Compound & Space group & Theory & Free-carrier plasma energy without interband screening [eV] \\
\hline
Lu3Ir2NiAl3 & P-62m & ML-DFT (r2SCAN) & 4.09 \\
In9Cu3Sn6Au & I4/mcm & ML-DFT (r2SCAN) & 5.28 \\
Sr2SbPdPt2 & R-3m & ML-DFT (r2SCAN) & 4.11 \\
AuCuGe2 & Cmcm & ML-DFT (r2SCAN) & 5.71 \\
TiCu5Sr7 & Imm2 & ML-DFT (r2SCAN) & 1.87 \\
Y8Ge3AsTe4 & R-3m & ML-DFT (r2SCAN) & 2.73 \\
SmScPt2Ga2 & P-3m1 & ML-DFT (r2SCAN) & 4.77 \\
Mg5Sb3Se8 & R-3m & ML-DFT (r2SCAN) & 2.47 \\
EuPt4Ge12 & Im-3 & ML-DFT (r2SCAN) & 3.36 \\
Cu3Zn4Ag & C2/m & ML-DFT (r2SCAN) & 8.86 \\
Pt2Sn2S & R-3m & ML-r²SCAN+rVV10 & 4.89 \\
MgCr2Ir & Pmmn & ML-DFT (r2SCAN) & 2.58 \\
Rh5InAl4 & P4/mmm & ML-DFT (r2SCAN) & 4.58 \\
La2Y4MgGaSi4Au4 & P4mm & ML-DFT (r2SCAN) & 2.83 \\
Sr5Ga5Bi & P-6m2 & ML-DFT (r2SCAN) & 1.45 \\
NbNiSi & P4/mmm & ML-DFT (r2SCAN) & 3.04 \\
MgRh2Ga4 & P42/mnm & ML-DFT (r2SCAN) & 4.29 \\
Ru2GeSc & Pmn21 & ML-DFT (r2SCAN) & 3.46 \\
Hf2PtB3 & Cm & ML-DFT (r2SCAN) & 3.99 \\
Sr3NiIn3Si2 & P-62m & ML-DFT (r2SCAN) & 2.90 \\
Sc4PdPt2Tc & R-3m & ML-DFT (r2SCAN) & 4.94 \\
La3Mg6Ga3Ir2Pt & Fmm2 & ML-DFT (r2SCAN) & 3.19 \\
CaRh3B2 & P6/mmm & ML-DFT (r2SCAN) & 3.97 \\
VIrRh6 & P4/mmm & ML-DFT (r2SCAN) & 6.13 \\
Ti5Os4Ga & P4/mmm & ML-DFT (r2SCAN) & 3.09 \\
Al3V19Fe5Pt3 & P-3m1 & ML-DFT (r2SCAN) & 2.26 \\
MgCo5As6 & C2/m & ML-r²SCAN+rVV10 & 3.08 \\
Y2Pt3AgGa4 & P-4m2 & ML-DFT (r2SCAN) & 4.80 \\
Ac8YHfSi8 & I-4m2 & ML-DFT (r2SCAN) & 1.50 \\
Nb3Ta2Au & P4/mmm & ML-DFT (r2SCAN) & 5.18 \\
Al5CuSn2O5 & Fmmm & ML-DFT (r2SCAN) & 3.76 \\
Zr6Cr6Sb2CN3 & P2_1/m & ML-DFT (r2SCAN) & 1.89 \\